Estimated by a model fitted to DFT

ML-r2SCAN+rVV10 gives the TaC(110) (rock salt structure)/V(110) interface (remark: this method has passed no lab check, and failed one on pairs that react) a work of separation of 5.6 J/m^2.
ML-r2SCAN+rVV10 predicts that Nb<sub>5</sub>Se<sub>4</sub>(110) deposited on Zn(0001) has a work of separation of 1 J/m^2.
ML-r2SCAN+rVV10 gives the Si<sub>3</sub>N<sub>4</sub>(10−10) (β-silicon nitride structure)/TiN(001) interface (remark: this method failed its lab check) a work of separation of 1.3 J/m^2.
ML-r2SCAN+rVV10 predicts that Pd<sub>4</sub>Se(110) deposited on PdCu<sub>3</sub>(111) has a work of separation of 3.2 J/m^2.
ML-r2SCAN+rVV10 gives Na(110) deposited on TbNiSb(110) (remark: this method failed a lab check: work of separation) a work of separation of 1.1 J/m^2.
ML-r2SCAN+rVV10 gives Co<sub>2</sub>MnSi(110) deposited on PtIn<sub>2</sub>(111) a work of separation of 2.2 J/m^2.
ML-r2SCAN+rVV10 predicts that YGe<sub>3</sub>(010) deposited on SrNbO<sub>3</sub>(010) has a work of separation of 3 J/m^2.
ML-r2SCAN+rVV10 gives Ir(110) deposited on Cd(0001) a work of separation of 3.2 J/m^2.
ML-r2SCAN+rVV10 gives P63/mmc MnTe(10-10) on P21/c TaON(11-1) a work of separation of 0.5 J/m^2.
ML-r2SCAN+rVV10 gives ZrSi<sub>2</sub>(021) deposited on SrTa<sub>2</sub>O<sub>6</sub>(100) (remark: this method failed a lab check: work of separation) a work of separation of 0.9 J/m^2.
ML-r2SCAN+rVV10 gives MnF<sub>2</sub>(100) deposited on Fe<sub>2</sub>O<sub>3</sub>(01-12) a work of separation of 1.1 J/m^2.
ML-r2SCAN+rVV10 predicts that the YSi(010) (CrB structure)/Al(001) interface (remark: this method has passed no lab check, and failed one on pairs that react) has a work of separation of 1.8 J/m^2.
ML-r2SCAN+rVV10 predicts that P63mc Ru7B3(0001) on I4/mcm RbN3(100) (remark: this method failed a lab check: work of separation) has a work of separation of 1.2 J/m^2.
ML-r2SCAN+rVV10 gives FeSi(110) deposited on CdZnTe<sub>2</sub>(112) [zincblende (110)] a work of separation of 1.4 J/m^2.
ML-r2SCAN+rVV10 gives PrCd(110) deposited on ZrMo<sub>2</sub>(110) a work of separation of 3.1 J/m^2.
ML-r2SCAN+rVV10 gives PtGe<sub>2</sub>(110) deposited on NbAs(101) a work of separation of 2 J/m^2.